* GaSc2Zn2 (Cmmm): ML-r2SCAN meta-GGA interband ε_2 at 3 eV 11
* Ge7H5F2O2Re (R3): ML-r²SCAN+rVV10 shifted to the HSE06 gap zero-frequency electronic refractive index 2.4
* Bi6PdW5 (Immm): ML-r²SCAN+rVV10 energy of cohesion 4.8 eV/atom
* Cs8Sc6Cd3Si2Te20 (C2/c): ML-r²SCAN+rVV10 isochoric specific heat capacity (298 K) 0.22 J/(g K)
* Ag3Cu11Mg8Ni2 (P4/mmm): ML-r2SCAN meta-GGA width of the hyperbolic region 0.00 eV
* barium hexafluoroiridate(IV) (P2_1): ML-r²SCAN+U shifted to the HSE06 gap Δn(λ → ∞) 0.06
* ScCu3 (Pmmn): ML-r2SCAN meta-GGA isochoric specific heat capacity (298 K) 0.40 J/(g K)
* AgGa5Te8 (P-3c1): ML-r²SCAN+rVV10 splitting between the lowest and second-lowest conduction bands 0.1 eV